# ML estimates for possibly hypothetical materials (not simulated directly)

At the ML-r²SCAN+rVV10 level, AgYBaSe2S [Cmcm, no. 63] shows a CBM effective mass of 0.64 m₀.